Neural-network predictions for possibly hypothetical materials.

Calculations on Ag7 Al8 Li3 Sn3 Sr3 (R3m, No. 160) with ML-r2SCAN, quasi-harmonic to first order yield a r²SCAN orientation-averaged coefficient of linear thermal expansion at 300 K of 18.4 10⁻⁶/K.
With ML-r2SCAN, quasi-harmonic to first order, we obtain for Sr3Mg7Pt4 (C2/m) a r²SCAN orientation-averaged coefficient of linear thermal expansion at 300 K of 14.9 10⁻⁶/K.
Calculations on Ga4 Mg1 O7 (Cm, No. 8) with ML-DFT (r2SCAN) yield an average linear thermal expansion coefficient at 300 K of 3.8 10⁻⁶/K.
With ML-r2SCAN+rVV10, quasi-harmonic to first order, we obtain for Nd2 Se4 Sr1 (P4/mmm, No. 123) a r²SCAN orientation-averaged coefficient of linear thermal expansion at 300 K of 13.5 10⁻⁶/K.
With ML-r2SCAN, quasi-harmonic to first order, we obtain for KPdNp2S4 (Cmcm) a r²SCAN orientation-averaged coefficient of linear thermal expansion at 300 K of 14.1 10⁻⁶/K.
With ML-r2SCAN, quasi-harmonic to first order, we obtain for Ba1 Ca1 Mg1 O12 Y6 (P6̄, No. 174) a r²SCAN orientation-averaged coefficient of linear thermal expansion at 300 K of 10.4 10⁻⁶/K.
Calculations on Pt1 S2 (P3̄m1, No. 164) with ML-r2SCAN+rVV10 yield an average linear thermal expansion coefficient at 300 K of 8.8 10⁻⁶/K.
Calculations on Ag1 Cd2 In1 S4 (I4̄2m, No. 121) with ML-r2SCAN, quasi-harmonic to first order yield a r²SCAN orientation-averaged coefficient of linear thermal expansion at 300 K of 4.1 10⁻⁶/K.
With ML-DFT (r2SCAN), we obtain for Ac2 O7 Sn2 (Fd3̄m, No. 227) an average linear thermal expansion coefficient at 300 K of 7.3 10⁻⁶/K.
Calculations on CuP2O4 (P4122) with ML-DFT (r2SCAN) yield an average linear thermal expansion coefficient at 300 K of 18.4 10⁻⁶/K.
Calculations on Ge1 La1 O6 Sb1 (P312, No. 149) with ML-r2SCAN, quasi-harmonic to first order yield a r²SCAN orientation-averaged coefficient of linear thermal expansion at 300 K of 4.1 10⁻⁶/K.
Calculations on K1 La1 O2 (R3̄m, No. 166) with ML-r2SCAN, quasi-harmonic to first order yield a r²SCAN orientation-averaged coefficient of linear thermal expansion at 300 K of 14.9 10⁻⁶/K.
Calculations on B1 Nb4 O16 Y3 (Pmn2₁, No. 31) with ML-r2SCAN, quasi-harmonic to first order yield a r²SCAN orientation-averaged coefficient of linear thermal expansion at 300 K of 7.0 10⁻⁶/K.
With ML-r2SCAN+rVV10, quasi-harmonic to first order, we obtain for PdMn2As2 (C2/c) a r²SCAN orientation-averaged coefficient of linear thermal expansion at 300 K of 14.4 10⁻⁶/K.
Calculations on Ag1 La1 Se2 (P2₁2₁2₁, No. 19) with ML-r2SCAN+rVV10 yield an average linear thermal expansion coefficient at 300 K of 12.7 10⁻⁶/K.
Calculations on O7 Sc4 Sr1 (P3̄m1, No. 164) with ML-DFT (r2SCAN) yield an average linear thermal expansion coefficient at 300 K of 9.1 10⁻⁶/K.
Calculations on Ca1 Hg1 O8 Zn6 (P4mm, No. 99) with ML-DFT (r2SCAN) yield an average linear thermal expansion coefficient at 300 K of 5.6 10⁻⁶/K.
With ML-DFT (r2SCAN), we obtain for ordered In₀.₇₅Al₀.₂₅P (P4̄3m, No. 215) an average linear thermal expansion coefficient at 300 K of 4.7 10⁻⁶/K.
With ML-DFT (r2SCAN), we obtain for Ir3 Mn1 O10 Ti16 (Imm2, No. 44) an average linear thermal expansion coefficient at 300 K of 7.9 10⁻⁶/K.
With ML-r2SCAN, quasi-harmonic to first order, we obtain for O1 S1 Si1 (C222₁, No. 20) a r²SCAN orientation-averaged coefficient of linear thermal expansion at 300 K of 8.5 10⁻⁶/K.
With ML-DFT (r2SCAN), we obtain for Co1 Mg2 N2 (C2/m, No. 12) an average linear thermal expansion coefficient at 300 K of 9.6 10⁻⁶/K.
With ML-DFT (r2SCAN), we obtain for CaGa2Si2 (P-3m1) an average linear thermal expansion coefficient at 300 K of 12.3 10⁻⁶/K.
Calculations on AlBF6 (Ibca) with ML-DFT (r2SCAN) yield an average linear thermal expansion coefficient at 300 K of 17.6 10⁻⁶/K.
With ML-r2SCAN, quasi-harmonic to first order, we obtain for Ba2 O8 Pt3 (R3̄m, No. 166) a r²SCAN orientation-averaged coefficient of linear thermal expansion at 300 K of 4.8 10⁻⁶/K.
Calculations on Cu3 Ga1 (Fm3̄m, No. 225) with ML-DFT (r2SCAN) yield an average linear thermal expansion coefficient at 300 K of 19.0 10⁻⁶/K.
Calculations on Be1 Mn2 Ru1 (P4/nmm, No. 129) with ML-r2SCAN, quasi-harmonic to first order yield a r²SCAN orientation-averaged coefficient of linear thermal expansion at 300 K of 10.5 10⁻⁶/K.
Calculations on Y4Sc2Bi2B (Cmm2) with ML-DFT (r2SCAN) yield an average linear thermal expansion coefficient at 300 K of 11.0 10⁻⁶/K.
Calculations on K1 Mo3 N4 (P3̄m1, No. 164) with ML-DFT (r2SCAN) yield an average linear thermal expansion coefficient at 300 K of 7.2 10⁻⁶/K.
Calculations on Ag1 Au2 Sc2 (P4/mbm, No. 127) with ML-r2SCAN, quasi-harmonic to first order yield a r²SCAN orientation-averaged coefficient of linear thermal expansion at 300 K of 14.0 10⁻⁶/K.
Calculations on MnPt4Al3 (Im-3m) with ML-r2SCAN, quasi-harmonic to first order yield a r²SCAN orientation-averaged coefficient of linear thermal expansion at 300 K of 11.8 10⁻⁶/K.
Calculations on Ni2Ag4Pt3 (R-3m) with ML-r2SCAN, quasi-harmonic to first order yield a r²SCAN orientation-averaged coefficient of linear thermal expansion at 300 K of 14.1 10⁻⁶/K.
Calculations on Y7AlS5 (Cmcm) with ML-DFT (r2SCAN) yield an average linear thermal expansion coefficient at 300 K of 10.9 10⁻⁶/K.